Estimates for ideal, clean interfaces

formula & method & remark & W_sep [J/m^2] \\
\hline
Au(001) on BaWO4(101) (scheelite structure) & estimated r2SCAN+rVV10 & this method failed a lab check: a work of adhesion's change between two substrates & 0.5 \\
rhombohedral Ba₂NF(101̄4) on tetragonal AlGaAs₂(001) [zincblende (100)] & estimated r2SCAN+rVV10 & - & 1.38 \\
tetragonal Mo₃B₂(100) on α-Ti₂Se(100) & estimated r2SCAN+rVV10 & - & 4.12 \\
fcc Au(110) on rhombohedral MoB₂(101̄1) & estimated r2SCAN+rVV10 & - & 3 \\
Pnma PbCl2(100) on I-42d CaGeN2(110) & estimated r2SCAN+rVV10 & - & 0.66 \\
Co(0001) on TiAl-ended Ti3AlC(111) (antiperovskite structure) & estimated r2SCAN+rVV10 & this method has passed no lab check, and failed one on pairs that react & 4.65 \\
P6/mmm ZrB2(0001) on Cmcm ZrSi2(021) & estimated r2SCAN+rVV10 & - & 3.92 \\
fcc Al(100) on tetragonal SrCu₂O₂(101) & estimated r2SCAN+rVV10 & this method failed a lab check: work of separation & 1.37 \\
orthorhombic PtGe(101) on rhombohedral Sb₂Te₃(0001) & estimated r2SCAN+rVV10 & this method failed a lab check: work of separation & 0.9 \\
Sn(100) on IrO2(100) (rutile structure) & estimated r2SCAN+rVV10 & this method has passed no lab check, and failed one on pairs that react & 2.29 \\
cubic Ni₃Ge(111) on hexagonal YCu₅(0001) & estimated r2SCAN+rVV10 & - & 3.69 \\
pyrite-type PdSb₂(110) on cubic ZrO₂(110) & estimated r2SCAN+rVV10 & this method failed a lab check: work of separation & 0.97 \\